Values estimated by a neural network for materials that may not exist (not simulated directly)

* MgAg (100) on an AuBr (001) substrate: ML-r2SCAN+rVV10 with HSE06 band edges (remark: this method failed a lab check) Schottky barrier height for electrons 1.24 eV
* orthorhombic YHfNi10 [No. 47]: ML-DFT (r2SCAN) formation energy per atom -0.27 eV/atom